Machine-learning estimates, not calculations

ferroelectric orthorhombic hafnium oxide, complex formed by Li substituting for Hf and Ta substituting for Hf by surrogate HSE06 -> binding energy of the complex (Li_Hf⁻¹ + Ta_Hf⁺¹ → (Li_Hf-Ta_Hf)⁰, positive means attraction) 0.53 eV